Estimated by a model fitted to DFT

HfO2 (space group Pca21), nearest-neighbour pair of Si on the O sublattice and one Co atom in an interstitial position
functional: ML-predicted HSE06
remark: shallow levels aren't counted
0/-1 thermodynamic level below the CBM: 2.56 eV